Surrogate-model predictions

formula & theory & remark & work of separation W_sep [J/m²] \\
\hline
film of R32 Ni₃Se₂(10-11) on I4/m Nb₂₁S₈(110) & surrogate r2SCAN+rVV10 & - & 3.2 \\
P-62m Pd2Ge(10-10) on P21/c MoO2(010) & surrogate r2SCAN+rVV10 & - & 1.04 \\
Ir(001) on MgWO₄(−111) & surrogate r2SCAN+rVV10 & this method failed a lab check: a work of adhesion's change between two substrates & 1.28 \\
film of Pm-3m Sc₃InN(110) on Fm-3m PbSe(110) & surrogate r2SCAN+rVV10 & this method failed a lab check: work of separation & 2.09 \\
film of I4/mcm Ir₃Si(001) on I4₁/a SrMoO₄(001) & surrogate r2SCAN+rVV10 & this method failed a lab check: work of separation & 1.19 \\
film of P4/mmm TiAl(101) on Pm-3m PdCu₃(100) & surrogate r2SCAN+rVV10 & - & 3.79 \\
film of Fm-3m TaN(100) on P6/mmm ZrB₂(10-11) & surrogate r2SCAN+rVV10 & - & 3.08 \\
film of P6₃/mmc Mo₂GaC(0001) on Fd-3m YIr₂(100) & surrogate r2SCAN+rVV10 & - & 4.75 \\